# Neural-network predictions for possibly hypothetical materials (not calculations)

When Ba₃W₂O₉(011̄2) [R3̄c] with a ditantalum silicide (101) [I4/mcm] overlayer is calculated with ML-r²SCAN+rVV10 (remark: this method failed a lab check), the W_sep is 1.5 J m-2.

We ran ML-HSE06 + SOC on the GaAs₁₋ₓPₓ (x = 0.625)–In₀.₀₆₂₅Al₀.₉₃₇₅As₀.₁₂₅P₀.₈₇₅ heterointerface, (001) orientation, at the in-plane lattice constant of GaAs (remark: this method failed a lab check) and found that its valence-band offset (first layer minus the second layer) is 0.7 eV.